BeAl2SiAs4(110) (space group P222_1, no. 17) by an ML model of the study of adsorption in HSE06 (starting from r²SCAN+rVV10's structures) => HSE06 adsorption energy of CO -0.64 eV
orthorhombic Ca2Si (100)/cubic BeSe (100) interface by ML-r²SCAN+rVV10 with HSE06 band edges => valence-band edge of Ca2Si above that of BeSe 1.74 eV
Zn2HgS3 (space group Immm, no. 71) by ML-r²SCAN+rVV10 => predicted bandgap 0.33 eV
Mg2Ge (space group Fm-3m, no. 225), Mg vacancy hopping, ion charge: 2, path: the easiest by ML-r²SCAN on a learned potential's paths => diffusion barrier 0.51 eV
TiMoRe2 (space group P2/m) by ML-DFT-r2SCAN => incompressibility 288 GPa
KTa0.75Nb0.25O3/LaInO3 on NdGaO3(001) by an ML model of a dielectric-dependent hybrid + SOC (remark: this method failed a lab check) => valence-band edge of KTa0.75Nb0.25O3 above that of LaInO3 -0.42 eV
amorphous As54Sc46 oxynitride with 22% N by ML-DFT-r2SCAN (remark: a learned potential made the glass) => energy of formation per atom -2.29 eV atom⁻¹
Y24Li28F10N2O6 (space group P-1) by ML-r²SCAN+rVV10 => E_f -1.53 eV atom⁻¹
GdNi2Al9 (space group P4/mmm, no. 123) by ML-DFT-r2SCAN => predicted bandgap 0.00 eV
amorphous Ti-Al-O (cation ratio Ti:Al = 80:20) by ML-r²SCAN+rVV10 (remark: a learned potential made the glass) => Young's modulus 131 GPa
V2ScH3 (space group I4/mmm, no. 139) by ML-DFT-r2SCAN => shear modulus of elasticity 52 GPa
HfZr2 (space group P-62m) by ML-DFT-r2SCAN => plasma frequency 3.45 eV